ML estimates for materials that may not exist (not calculations).

When Th4Se2O [C2/m, No. 12] is calculated with ML-DFT-r2SCAN, the Poisson coefficient is 0.301.
When CoZrMg2 [P4mm, No. 99] is calculated with ML-DFT-r2SCAN, the Poisson coefficient is 0.232.
When Pd2Pt2MnTa [P-3m1, No. 164] is calculated with ML-DFT-r2SCAN, the Poisson coefficient is 0.351.
When ordered Rb0.5K1.5AuAs [Pm, No. 6] is calculated with ML-r2SCAN+rVV10, the Poisson coefficient is 0.292.
We ran ML-DFT-r2SCAN on ZnAuZr2 [P4/mmm, No. 123] and found that its Poisson coefficient is 0.385.
When Cr5Rh2Bi4 [C2/m, No. 12] is calculated with ML-DFT-r2SCAN, the Poisson coefficient is 0.330.
We ran ML-DFT-r2SCAN on Co3Nb2Mg [P4/mmm, No. 123] and found that its Poisson coefficient is 0.267.
We ran ML-DFT-r2SCAN on NiRh6Mg2 [Fm-3m, No. 225] and found that its Poisson coefficient is 0.318.
When Ti4MoBi [C2/m] is calculated with ML-DFT-r2SCAN, the Poisson coefficient is 0.282.
When LiAsCl4 [I41/a] is calculated with ML-DFT-r2SCAN, the Poisson coefficient is 0.317.
When TaScYP3 [P4/mmm, No. 123] is calculated with ML-DFT-r2SCAN, the Poisson coefficient is 0.248.
When HfAl2SrN4 [Cmcm, No. 63] is calculated with ML-DFT-r2SCAN, the Poisson coefficient is 0.269.
We ran ML-DFT-r2SCAN on Pd4AgP [C2/c] and found that its Poisson coefficient is 0.388.
When Zn2Nb3Ti3 [Cmcm, No. 63] is calculated with ML-DFT-r2SCAN, the Poisson coefficient is 0.360.
When Hf2Ni6Al [Fmmm] is calculated with ML-DFT-r2SCAN, the Poisson coefficient is 0.328.
When La2Ga9Ge2Ru2O [C2/m, No. 12] is calculated with ML-DFT-r2SCAN, the Poisson coefficient is 0.275.